Output of a DFT surrogate for known or invented materials (not simulated directly):

formula, method, remark, work of adhesion [J m⁻²]
bilayer GeSi2S6, ML-r2SCAN+rVV10, this method failed a lab check, 0.254
HgPSe3 homobilayer, ML-r2SCAN+rVV10, this method failed a lab check, 0.272
bilayer Na2Sn(OH)6, ML-r2SCAN+rVV10, this method failed a lab check, 0.434
WO2F2 homobilayer, ML-r2SCAN+rVV10, this method failed a lab check, 0.350
Sb3Se4 homobilayer, ML-r2SCAN+rVV10, this method failed a lab check, 0.335
Ca2Al2S5 homobilayer, ML-r2SCAN+rVV10, this method failed a lab check, 0.257
Pd3Se4 homobilayer, ML-r2SCAN+rVV10, this method failed a lab check, 0.539
RhTeBr homobilayer, ML-r2SCAN+rVV10, this method failed a lab check, 0.287
NiS homobilayer, ML-r2SCAN+rVV10, this method failed a lab check, 0.454
TaTe4Cl homobilayer, ML-r2SCAN+rVV10, this method failed a lab check, 0.308
MgMoSO6 homobilayer, ML-r2SCAN+rVV10, this method failed a lab check, 0.429
FeI3 homobilayer, ML-r2SCAN+rVV10, this method failed a lab check, 0.215
TaReTe4 homobilayer, ML-r2SCAN+rVV10, this method failed a lab check, 0.347
AlO(OH) homobilayer, ML-r2SCAN+rVV10, this method failed a lab check, 0.931
PbAs2Te4 homobilayer, ML-r2SCAN+rVV10, this method failed a lab check, 0.342
MgAsSe3 homobilayer, ML-r2SCAN+rVV10, this method failed a lab check, 0.242